Calculated results with some random noise added

Compound & Symmetry & System & Method & Remark & Migration energy barrier along the [0 0 1] direction [eV] \\
\hline
ZrO2 & P2_1/c, monoclinic & diffusion of the In_Zr-V_Zr complex, monoclinic, 5- charge state & approximate r2SCAN & The guest and the vacancy have formal charges of one sign, so they may repel, and be kept together only by the definition & 1.82 \\